{"compound": "Sr3Sc2Ge3O12", "space_group": "Ia-3d", "system": "(1 0 0) facet, from the bulk band edges", "method": "ML-HSE06 hybrid DFT", "ionization energy [eV]": 7.43}
{"compound": "65.8SnO2–31.5In2O3–2.7Ga2O3 glass (mol%)", "method": "ML-r2SCAN+rVV10", "remark": "a learned potential made the glass", "density (d) [g/cc]": 6.69}
{"compound": "β-Al1.25In0.5Ga0.25O3/β-Ga1.75In0.25O3 heterostructure, strained to β-Al1.25In0.5Ga0.25O3 (001)", "method": "an ML model of a dielectric-dependent hybrid + spin-orbit coupling", "remark": "this method failed a lab check", "band offset CBM(β-In0.25Ga1.75O3) − CBM(β-Al1.25In0.5Ga0.25O3) [eV]": -0.58}
{"compound": "barium zirconium nitride BaZrN2", "space_group": "P4/nmm", "system": "(1 1 2) facet", "method": "ML-r2SCAN meta-GGA", "ionization energy [eV]": 2.93}
{"compound": "Ti31Se69 glass", "method": "ML-r2SCAN+rVV10", "remark": "a learned potential made the glass", "energy of formation [eV/atom]": -1.03}
{"compound": "Mg(ClO3)2·2H2O", "space_group": "P21/c", "method": "ML-r2SCAN+rVV10", "average electron effective mass [mₑ]": 3.0}
{"compound": "Sm-Zn-Ti compound Sm2ZnTi3", "space_group": "P3m1", "system": "(01-11) facet", "method": "ML-r2SCAN meta-GGA", "γ_surf [J m⁻²]": 1.24}
{"compound": "In0.5625Ga0.4375As0.5P0.5/Al0.5625In0.4375As heterostructure, strained to In0.25Ga0.75As (001)", "method": "ML-HSE06 + spin-orbit coupling", "remark": "this method failed a lab check", "band offset CBM(In0.4375Al0.5625As) − CBM(In0.5625Ga0.4375As0.5P0.5) [eV]": 0.38}
{"compound": "hafnium gallium phosphide HfGa2P", "space_group": "I41/amd", "system": "neutral V_P defect, P-rich", "method": "ML-r2SCAN meta-GGA", "ΔEf [eV]": 1.93}
{"compound": "B2In40Te58 glass", "method": "ML-r2SCAN+rVV10", "remark": "a learned potential made the glass", "density (d) [g/cc]": 5.67}
{"compound": "Mg3Ti11", "space_group": "P63/mmc", "method": "ML-r2SCAN meta-GGA", "estimated energy band gap [eV]": 0.00}
{"compound": "cesium indium selenide CsInSe2", "space_group": "I4/mcm", "method": "ML-HSE06 hybrid DFT", "estimated energy band gap [eV]": 2.82}
{"compound": "Cs5InS4", "space_group": "P21/m", "method": "ML-HSE06 hybrid DFT", "clamped-ion dielectric permittivity ε(∞)": 3.48}
{"compound": "ordered Mg0.8Zn0.2S", "space_group": "I-4m2", "system": "at 300 K", "method": "ML-r2SCAN meta-GGA", "κL (isotopically pure) [W/m-K]": 17.8}
{"compound": "silver indium sulfide AgIn5S8", "space_group": "F-43m", "system": "at 300 K", "method": "ML-r2SCAN meta-GGA", "κL (isotopically pure) [W/m-K]": 2.28}
{"compound": "ZrAl3/AlGaN2(0001) Schottky junction", "method": "ML-r2SCAN with HSE06 band edges", "remark": "this method failed a lab check", "n-SBH [eV]": 1.26}
{"compound": "F-43m BAs(110) on P-3m1 La2O3(0001)", "method": "ML-r2SCAN+rVV10 with HSE06 band edges", "band offset VBM(BAs) − VBM(La2O3) [eV]": 2.72}
{"compound": "amorphous Si79Y17Sc4 oxide", "method": "an ML model of a learned potential", "mass per unit volume [g/cc]": 2.70}
{"compound": "Y-Co-Cu-Ni compound Y2CoCu3Ni2", "space_group": "Imma", "method": "ML-r2SCAN meta-GGA", "G [GPa]": 51}
{"compound": "ZnSiAs2", "space_group": "I-42d", "system": "B_Si defect", "method": "ML-HSE06 hybrid DFT", "remark": "further charges may be stable", "charge-state transition level (0/-) referenced to the VBM [eV]": 0.03}
{"compound": "K3MgZnCdGa3O9", "space_group": "I4/m", "method": "ML-r2SCAN meta-GGA", "remark": "without LO-TO splitting", "highest phonon wavenumber at q = 0 (without LO–TO splitting) [cm-1]": 741}
{"compound": "lanthanum scandium carbide LaScC2", "space_group": "P42/mmc", "system": "(1 1 0) facet", "method": "ML-r2SCAN meta-GGA", "work function [eV]": 2.59}
{"compound": "GdCu4Ag", "space_group": "F-43m", "method": "ML-r2SCAN meta-GGA", "bulk modulus B [GPa]": 117}
{"compound": "C2/m HgCdO2(11-1) on Pnma Sr2Ge(001)", "method": "ML-r2SCAN+rVV10 with HSE06 band edges", "band offset VBM(HgCdO2) − VBM(Sr2Ge) [eV]": -1.99}